Estimates, from a fitted model

Table. ML-estimated bulk modulus B [GPa].
Cmce Ba2Fe1.84Ga0.16H2OF10 47
Ce3Si4Ag15 90
SrTeGe3 49
Cr0.01Fe0.99SiHO4 110
Fe2Ba3MoO9 140
MnFeO2 140
ErB0.97Tm0.03O3 170
NbAs2Ru4 220
Ni2Se3O8 57
hexagonal IrC (P63/mmc) 320
Pr2Te3O12 110
InFe3PO7 130
cubic Br6K2S (Fm-3m) 17
Sr(GeAs)2 57
K0.9Na1.1MgC2O6 57
Tm3SbS7 65
Dy2O7ScTa 160
Na0.1K1.9InP2S7 19
LaAl0.33Si1.67 76
Al2.01SiO2.96F3.04H0.43 100
Zn2NiO3 170
Er2InBiP2O11 130
Co(ClO3)2 23
cubic Ta0.9Ti0.1 (Im-3m) 190
Co2MnSn0.6Sb0.4 170
Cs2VH5O6 20
Ca3Hf3Al2F24 69
Cr3Ga0.9Si0.1 150
TaBPt 310
Sc2Ti5O13 180
EuW2O6 140
CaCo2Ga9 80